{"formula": "TiNbSn2", "sg": "C2", "case": "(001) surface", "xc": "an ML model of the study of adsorption in HSE06+D4 (starting from r²SCAN's structures)", "adsorption energy of HCOO by HSE06+D4 [eV]": -2.89}